| crystal | method | valence band discontinuity ΔE<sub>v</sub> (positive if higher in CaTe) [eV] |
|---|---|---|
| Fm-3m CaTe(100) on R-3 Ba2BiSbO6(11-20) | ML-r2SCAN+rVV10 with HSE06 band edges | 1.43 |